Machine-learning estimates, not calculations

With ML-predicted r2SCAN+rVV10, we obtain for BaTiO3(010) (Amm2) on a Sb2Se3(101) (Pnma) substrate an interface separation energy of 0.52 J/m2.

Calculations on Zn(0001) (P63/mmc) on a ScSi(010) (Cmcm) substrate with ML-predicted r2SCAN+rVV10 yield an interface separation energy of 1.8 J/m2.

With ML-predicted r2SCAN+rVV10, we obtain for PtTe2(0001) (P-3m1) on a W(110) (Im-3m) substrate an interface separation energy of 2.09 J/m2.

Calculations on Pt2B(10-10) (P63/mmc) on a CaI2(0001) (P-3m1) substrate with ML-predicted r2SCAN+rVV10 (remark: this method failed a lab check: work of separation) yield an interface separation energy of 0.3 J/m2.

With ML-predicted r2SCAN+rVV10, we obtain for Ca(111) (Fm-3m) on a BiVO4(11-1) (C2/c) substrate (remark: this method failed a lab check: work of separation) an interface separation energy of 2.78 J/m2.

With ML-predicted r2SCAN+rVV10, we obtain for PtAl(110) (P213) on a Ca3SiO(001) (Pnma) substrate (remark: this method failed a lab check: work of separation) an interface separation energy of 2.49 J/m2.

Calculations on TmMg(100) (Pm-3m) on an Ir2P(110) (Fm-3m) substrate with ML-predicted r2SCAN+rVV10 yield an interface separation energy of 4.35 J/m2.

With ML-predicted r2SCAN+rVV10, we obtain for Pt2Ge(11-21) (P-62m) on a TiB(101) (Pnma) substrate an interface separation energy of 4.76 J/m2.

With ML-predicted r2SCAN+rVV10, we obtain for Sr2SnS4(010) (Ama2) on a BaMgF4(010) (Cmc21) substrate an interface separation energy of 0.6 J/m2.

With ML-predicted r2SCAN+rVV10, we obtain for F-43m AlSb(100) on P4/nmm BiOI(001) an interface separation energy of 0.26 J/m2.

With ML-predicted r2SCAN+rVV10, we obtain for HgIn(10-14) (R-3m) on a Sb(0001) (R-3m) substrate an interface separation energy of 0.61 J/m2.

With ML-predicted r2SCAN+rVV10, we obtain for Pm-3m ThRh3(111) on R-3m Bi(0001) an interface separation energy of 2.26 J/m2.

Calculations on Hf3Te2(001) (I4/mmm) on a SiS2(110) (Ibam) substrate with ML-predicted r2SCAN+rVV10 (remark: this method failed a lab check: work of separation) yield an interface separation energy of 0.2 J/m2.

Calculations on Cu15Si4(110) (I-43d) on a MnAl(201) (P4/mmm) substrate with ML-predicted r2SCAN+rVV10 yield an interface separation energy of 3.34 J/m2.

Calculations on IrO2(110) (P42/mnm) on a Ti3AlN(110) (Pm-3m) substrate with ML-predicted r2SCAN+rVV10 yield an interface separation energy of 5.91 J/m2.

With ML-predicted r2SCAN+rVV10, we obtain for Ibam Ba2ZnAs2(110) on C2/c BiO2(111) an interface separation energy of 1.69 J/m2.

Calculations on Fd-3m Ti2C(111) on P4/mbm Hf3Ge2(111) with ML-predicted r2SCAN+rVV10 yield an interface separation energy of 4.26 J/m2.

With ML-predicted r2SCAN+rVV10, we obtain for VNi3(112) (I4/mmm) on a NbAs(001) (I41md) substrate an interface separation energy of 4.69 J/m2.

Calculations on ZnAs(001) (Pbca) on a BaMoO4(101) (I41/a) substrate with ML-predicted r2SCAN+rVV10 yield an interface separation energy of 0.47 J/m2.

Calculations on Fm-3m CoSi2(110) on P42/mnm ZnF2(110) with ML-predicted r2SCAN+rVV10 (remark: this method failed a lab check: work of separation) yield an interface separation energy of 0.9 J/m2.

With ML-predicted r2SCAN+rVV10, we obtain for IrP3(100) (Im-3) on a Si3Ge(110) (P-4m2) [diamond structure (100)] substrate an interface separation energy of 1.82 J/m2.

With ML-predicted r2SCAN+rVV10, we obtain for BaPd(111) (Cmcm) on a Pd4S(100) (P-421c) substrate an interface separation energy of 2.47 J/m2.

Calculations on TiIr3(100) (Pm-3m) on a ScB12(110) (Fm-3m) substrate with ML-predicted r2SCAN+rVV10 yield an interface separation energy of 4.88 J/m2.

Calculations on TaAs2(20-1) (C2/m) on a Co2FeAl(111) (Fm-3m) substrate with ML-predicted r2SCAN+rVV10 yield an interface separation energy of 3.06 J/m2.